Neural-network predictions (not first-principles results)

[ML-r2SCAN meta-GGA] Ga2SiTe (I-42d): B_0 = 57 GPa
[ML-r2SCAN meta-GGA] LiSrAlF6 (Cc), (010) facet: ionization potential (IP) = 8.74 eV
[ML-r2SCAN meta-GGA] B2As5Pd5Se2 (P312): estimated E_g = 0.00 eV
[ML-r²SCAN, quasi-harmonic to first order] WCo2 (P6_3/mmc): mean linear thermal expansion coefficient at 300 K from r2SCAN = 7.7 ×10⁻⁶ K⁻¹
[ML-r²SCAN+rVV10] La2Ni2Cd (Cmmm), (010) facet: surface energy = 1.05 J m-2
[ML-r2SCAN meta-GGA] Mg5Au3 (I4/mcm), (321) facet: adsorption energy of CH3 calculated with the r²SCAN functional = 0.38 eV
[ML-HSE06+SOC] ZnxMg1−xS (x = 0.25)–ZnS1−xSex (x = 0.375) heterointerface (substrate: ZnSe(110)) (remark: this method failed a lab check): VBO (Zn0.25Mg0.75S − ZnS0.625Se0.375) = -1.07 eV
[ML-r2SCAN meta-GGA] Ni5Sc2Si (Cmmm): estimated E_g = 0.00 eV
[ML-r²SCAN with HSE06 band edges] Ti2Pd3 on H-terminated diamond(001) (remark: this method failed a lab check): n-type Schottky barrier height = 4.73 eV
[ML-r²SCAN+rVV10 with HSE06 band edges] I4/mmm Pt2Si(101) on Fm-3m MgO(100), fit 2 (remark: this method failed a lab check): n-type Schottky barrier height = 4.07 eV
[ML-r²SCAN with hybrid band edges] amorphous Tm0.6Ga0.4O1.5 on monolayer WSe2 (remark: a learned potential made the glass; this method failed a lab check; 4f levels left out): conduction band offset (Tm0.6Ga0.4O1.5 relative to WSe2) = 1.43 eV
[ML-r2SCAN meta-GGA] Sc2AgSn (P4/mmm): estimated E_g = 0.00 eV